Surrogate-model predictions

We ran ML-estimated HSE06 on substitutional Lu on the Al site as a nearest neighbour of Hf substituting for Al in sapphire (Al2O3) (remark: shallow levels aren't counted) and found that its thermodynamic +1/0 level above the valence band is 6.38 eV. When W on the Ga site beside Si in place of one Ga atom in zinc-blende GaP is calculated with ML-predicted HSE06 (remark: shallow levels aren't counted), the +3/+2 level, VBM-referenced is 0.2 eV. We ran surrogate HSE06 on interstitial Cr directly beside the O_i defect in monoclinic ZrO2 in P21/c (remark: shallow levels aren't counted) and found that its transition level above valence band (+1/0) is 2.33 eV. When a vacancy left by a missing Hf atom and the O interstitial side by side in baddeleyite-type HfO2 is calculated with ML-predicted HSE06 (remark: shallow levels aren't counted), the thermodynamic charge transition level (+1/0) from the valence band is 1.06 eV. When a single W atom replacing Al in the first coordination shell of a single C atom replacing Al in rhombohedral LaAlO3 in R-3c is calculated with surrogate HSE06 (remark: shallow levels aren't counted), the +3/+2 thermodynamic level (from VBM) is 3.41 eV. When a complex of K substituting for Al and Si in place of one Al atom in wurtzite AlN in P63mc is calculated with surrogate HSE06 (remark: shallow levels aren't counted), the ε(+1/0) above the valence band maximum is 1.21 eV. We ran surrogate HSE06 on the nearest-neighbour configuration of Si at a site normally held by Ti and Sn on the Sr sublattice in tetragonal SrTiO3 (remark: shallow levels aren't counted) and found that its +2/0 level, VBM-referenced is 2.66 eV. When a nearest-neighbor pair of a fluorine vacancy and carbon at a fluorine site in fluorite CaF2 is calculated with ML-predicted HSE06 (remark: shallow levels aren't counted), the thermodynamic charge transition level (-1/-2) from the valence band is 9.1 eV. When Cu at a Mg site paired with a Ga atom occupying a Mg site in rock-salt MgO is calculated with estimated HSE06 (remark: shallow levels aren't counted), the E(0/-2) − E_VBM is 6.01 eV. We ran ML-predicted HSE06 on Na at a Hf site next to Si at a Hf site in HfZrO4 in Pc (an ordered alloy) (remark: shallow levels aren't counted) and found that its location of ε(+1/0) above the valence band edge is 0.8 eV. When the Ga_C substitutional defect and C substituting for Si on neighbouring sites in 4H-SiC in P63mc is calculated with ML-estimated HSE06 (remark: shallow levels aren't counted), the +2/+1 ionization level above the VBM is 0.27 eV. When an extra, interstitial Cr atom beside substitutional Zn on the In sublattice in bixbyite In2O3 in Ia-3 is calculated with ML-HSE06 (remark: shallow levels aren't counted), the thermodynamic +2/+1 level above the valence band is 1.84 eV. We ran surrogate HSE06 on the first-neighbour pair formed by the Al_Ti substitutional defect and Cl at an interstitial site in rutile TiO2 (remark: shallow levels aren't counted) and found that its (0/-1) level measured from the valence band maximum is 2.13 eV. We ran ML-predicted HSE06 on a complex of a Sn atom occupying a B site and Zr on the B site in bulk hexagonal BN (remark: shallow levels aren't counted) and found that its ε(0/-1) referenced to the valence band edge is 4.36 eV. When a single Al atom replacing Ce immediately neighbouring Ti substituting for Ce in fluorite CeO2 is calculated with ML-HSE06 (remark: shallow levels aren't counted), the +1/0 charge-state transition energy above the VBM is 0.98 eV. We ran ML-predicted HSE06 on Zr in place of one Si atom beside Ge in place of one Si atom in β-Si3N4 (remark: shallow levels aren't counted) and found that its transition level above valence band (0/-2) is 4.39 eV. We ran ML-HSE06 on substitutional Sb on the W site and substitutional P on the W site on neighbouring sites in 2H-WSe2 (remark: shallow levels aren't counted) and found that its energy of the -1/-2 transition above the valence band top is 0.69 eV. We ran ML-HSE06 on Ag at a site normally held by Ga directly beside Li at an interstitial site in β-Ga2O3 (remark: shallow levels aren't counted) and found that its E(0/-1) − E_VBM is 1.45 eV. We ran ML-predicted HSE06 on Cl replacing an O atom paired with substitutional Te on the O sublattice in bixbyite Sc2O3 (remark: shallow levels aren't counted) and found that its transition level above valence band (+3/+1) is 1.79 eV. We ran ML-predicted HSE06 on a vacancy left by a missing Cd atom and the N interstitial on neighbouring sites in zinc-blende CdTe (remark: shallow levels aren't counted) and found that its +2/+1 level relative to the VBM is 0.02 eV. When Zn at a site normally held by Sn with the Sr-on-Sn substitution as its nearest neighbour in rutile SnO2 is calculated with ML-HSE06 (remark: shallow levels aren't counted), the transition level above valence band (-1/-2) is 1.55 eV. When a Mn atom at an interstitial site next to a Mn_i interstitial in silicon is calculated with ML-predicted HSE06 (remark: shallow levels aren't counted), the E(+2/+1) − E_VBM is 0.69 eV. When the first-neighbour pair formed by one F atom in place of a host C atom and the Sb-on-C substitution in C in Fd-3m is calculated with estimated HSE06 (remark: shallow levels aren't counted), the -1/-2 level, VBM-referenced is 5.15 eV. When Mo on Ge's site next to a vacancy of Ge in germanium is calculated with surrogate HSE06 (remark: shallow levels aren't counted), the 0/-1 thermodynamic level (from VBM) is 0.15 eV. We ran ML-predicted HSE06 on Zn replacing a Ga atom next to an extra, interstitial O atom in wurtzite GaN (remark: shallow levels aren't counted) and found that its ε(0/-1) − E_V is 1.26 eV. When N on O's site next to interstitial Co in wurtzite ZnO is calculated with ML-estimated HSE06 (remark: shallow levels aren't counted), the thermodynamic +1/0 level above the valence band is 1.83 eV. When an extra Cu atom between lattice sites directly beside the Cu_Si substitutional defect in α-quartz SiO2 is calculated with surrogate HSE06 (remark: shallow levels aren't counted), the transition level above valence band (0/-1) is 2.88 eV. When the Fe_i-Li_i complex in hexagonal La2O3 is calculated with estimated HSE06 (remark: shallow levels aren't counted), the location of ε(+5/+4) above the valence band edge is 0.77 eV. We ran estimated HSE06 on Te on As's site next to interstitial F in zinc-blende AlAs (remark: shallow levels aren't counted) and found that its position of the +2/0 level above the VBM is 0.14 eV. When a nearest-neighbor pair of a Ti atom occupying a Zn site and Re replacing an In atom in InGaZnO4 in P2/m (an ordered alloy) is calculated with ML-predicted HSE06 (remark: shallow levels aren't counted), the ε(+3/+2) above the valence band maximum is 2.27 eV. When the Mg_Ga-Cr_i pair in cubic GaAs is calculated with ML-HSE06 (remark: shallow levels aren't counted), the position of the +1/0 level above the VBM is 0.48 eV.